Estimates, from a fitted model

For each compound: ML-estimated lattice constant a [Å]; ML-estimated bulk modulus K [GPa]; ML-estimated formation energy [eV per atom]; ML-estimated maximum zone-centre phonon frequency [cm^-1]; ML-estimated temperature of fusion [K]
BaP$_{12}$Ir$_{4}$ (#204) = 8.5, 167, -0.77, 499, 1867
intermetallic Nb$_{0.91}$Pb$_{0.09}$ (#229) = 8.6, 165, -0.04, 235, 2103
KCeFeC$_{6}$N$_{6}$ (#163) = 8.1, 33.5, -0.24, 2130, 778
Na$_{2}$NiP$_{4}$S$_{12}$ (#125) = 9.0, 19.5, -0.57, 619, 802
Ti$_{4.998}$Zr$_{0.01}$Si$_{2.352}$Al$_{0.64}$ (#193) = 7.7, 133, -0.71, 454, 2183
intermetallic HoTi$_{2}$Ni$_{4}$ (#139) = 7.0, 134, -0.43, 298, 1434
lutetium manganese gallium germanide LuMn$_{6}$Ga$_{1.1}$Ge$_{4.9}$ (#191) = 5.11, 122, -0.31, 332, 1402
intermetallic Ce$_{3}$Al$_{4}$ (#220) = 9.3, 63, -0.49, 319, 1412
Nb0.99Zr0.01 (Im-3m) = 3.28, 171, -0.04, 212, 2716
cobalt manganese iron oxide Co$_{0.0394}$Mn$_{0.4536}$Fe$_{2.473}$O$_{4}$ (#227) = 8.3, 174, -1.7, 660, 1703
yttrium manganese aluminum germanide Y$_{4}$MnAl$_{6}$Ge$_{6}$ (#229) = 7.8, 87, -0.58, 350, 1440
CrMnNi (Fm-3m) = 3.90, 129, -0.12, 292, 1467
sodium aluminum nickel fluoride NaAlNiF$_{6}$ (#136) = 5.87, 76, -3.2, 630, 1272
copper(II) gallate (#227) = 8.3, 184, -1.8, 718, 1621
europium cadmium antimonide EuCdSb$_{2}$ (#139) = 4.53, 43.5, -0.71, 152, 1188
Sr3.7Er0.3Bi3 (I-43d) = 11.1, 36.3, -1.0, 148, 1562
titanium chromium nitride Ti$_{4}$CrN$_{5}$ (#225) = 4.81, 284, -1.6, 610, 2681
LiGe3 (Pm-3m) = 4.78, 58, -0.10, 297, 694
lanthanum calcium tantalum nitride La$_{2}$CaTa$_{2}$N$_{6}$ (#139) = 4.01, 146, -1.5, 827, 2039
sodium chromium arsenide Na$_{2}$Cr$_{3}$As$_{3}$ (#187) = 3.91, 47.8, -0.38, 311, 1258
Ca0.5Pr1.5CoO4 (I4/mmm) = 4.32, 140, -2.9, 685, 1940
NaEuH$_{2}$S$_{2}$O$_{9}$ (#152) = 8.1, 45.1, -2.0, 1961, 877
La$_{0.2}$Y$_{0.8}$Si$_{2}$Ru$_{2}$ (#139) = 4.18, 137, -0.9, 432, 2097
NdGaPd0.05Si0.95 (I41/amd) = 4.26, 86, -0.74, 352, 1583